Estimated by a model fitted to DFT

hexagonal close-packed Os(10-10) on top of B2 ThTe(110) by ML-r2SCAN+rVV10 → work of interfacial separation 3.43 J m⁻²
trigonal TiSe2(0001) on top of trigonal CaMg2N2(0001) by ML-r2SCAN+rVV10 (remark: this method failed a lab check: work of separation) → work of interfacial separation 0.83 J m⁻²
D03 LaMg3(111) on top of orthorhombic TlF(001) by ML-r2SCAN+rVV10 (remark: this method failed a lab check: work of separation) → work of interfacial separation 1.64 J m⁻²
Fm-3m HfC(100) on P63/mcm Ti5Si3(10-10) by ML-r2SCAN+rVV10 → work of interfacial separation 3.11 J m⁻²